Estimates for ideal, clean interfaces

estimated r2SCAN+rVV10 run on hexagonal Re (10-10) grown on tetragonal TiAl3 (101) finished: work of separation (WoS) = 4.46 J/m²
estimated r2SCAN+rVV10 run on CrB-type TaB (001) grown on tetragonal Na2HgO2 (001) (remark: this method failed a lab check: work of separation) finished: work of separation (WoS) = 2.44 J/m²
estimated r2SCAN+rVV10 run on cubic CoGa (111) grown on TiSi2 (021) [Cmcm] finished: work of separation (WoS) = 4.14 J/m²
estimated r2SCAN+rVV10 run on P63/mmc Zr(0001) on Pnma CaSnO3(100) (remark: this method failed a lab check: work of separation) finished: work of separation (WoS) = 4.24 J/m²
estimated r2SCAN+rVV10 run on orthorhombic NbB (010) grown on orthorhombic K2PtS2 (011) (remark: this method failed a lab check: work of separation) finished: work of separation (WoS) = 1.29 J/m²
estimated r2SCAN+rVV10 run on orthorhombic CrB (010) grown on antifluorite K2Te (111) (remark: this method failed a lab check: work of separation) finished: work of separation (WoS) = 0.47 J/m²
estimated r2SCAN+rVV10 run on orthorhombic AuSn4 (001) grown on orthorhombic ZrPtGe (001) finished: work of separation (WoS) = 2.12 J/m²
estimated r2SCAN+rVV10 run on rhombohedral LiPb (01-12) grown on cubic V3Ge (100) finished: work of separation (WoS) = 1.95 J/m²
estimated r2SCAN+rVV10 run on cubic Li2Se (110) grown on orthorhombic Sc2S3 (001) finished: work of separation (WoS) = 0.62 J/m²
estimated r2SCAN+rVV10 run on Ag(001) on CaO(110) (rock salt structure) (remark: this method failed a lab check: a work of adhesion's change between two substrates) finished: interfacial cleavage energy = 1.21 J/m²
estimated r2SCAN+rVV10 run on rhombohedral Ba2NF (10-14) grown on cubic SrTiO3 (110) finished: work of separation (WoS) = 1.1 J/m²
estimated r2SCAN+rVV10 run on tetragonal Pt2Si (100) grown on pyrite CuS2 (110) finished: work of separation (WoS) = 1.51 J/m²
estimated r2SCAN+rVV10 run on delafossite PtCoO2 (0001) grown on pyrochlore Gd2Ti2O7 (100) (remark: this method failed a lab check: work of separation) finished: work of separation (WoS) = 1.82 J/m²
estimated r2SCAN+rVV10 run on Pnma PbBr2(001) on I-42d CaGeN2(101) finished: work of separation (WoS) = 0.95 J/m²
estimated r2SCAN+rVV10 run on rhombohedral Bi2Te2S (0001) grown on trigonal SrZn2P2 (0001) finished: work of separation (WoS) = 0.5 J/m²
estimated r2SCAN+rVV10 run on Pm-3m BaZrO3(100) on Fm-3m MgSe(100) finished: work of separation (WoS) = 0.79 J/m²
estimated r2SCAN+rVV10 run on CrSi2-type NbGe2 (10-10) grown on hexagonal Hf5Ge3 (10-10) finished: work of separation (WoS) = 3.51 J/m²
estimated r2SCAN+rVV10 run on Pd(001) on Mo2C(111) (ζ-Fe2N structure) (remark: this method has passed no lab check, and failed one on pairs that react) finished: interfacial cleavage energy = 4 J/m²
estimated r2SCAN+rVV10 run on face-centered cubic Pb (100) grown on PbFCl-type LaSF (101) (remark: this method failed a lab check: work of separation) finished: work of separation (WoS) = 0.52 J/m²
estimated r2SCAN+rVV10 run on hexagonal Ru (0001) grown on orthorhombic Rh2O3 (010) (remark: this method failed a lab check: work of separation) finished: work of separation (WoS) = 3.65 J/m²
estimated r2SCAN+rVV10 run on cubic Ta3Al2C (100) grown on cubic MgAu (110) finished: work of separation (WoS) = 2.59 J/m²
estimated r2SCAN+rVV10 run on monoclinic HfTe3 (001) grown on monoclinic Nb2Se (001) finished: work of separation (WoS) = 0.73 J/m²
estimated r2SCAN+rVV10 run on P-3m1 Ta2C(0001) on R-3m LiCoO2(10-14) (remark: this method failed a lab check: work of separation) finished: work of separation (WoS) = 3.85 J/m²
estimated r2SCAN+rVV10 run on orthorhombic IrSi (011) grown on cubic SrS (100) (remark: this method failed a lab check: work of separation) finished: work of separation (WoS) = 0.99 J/m²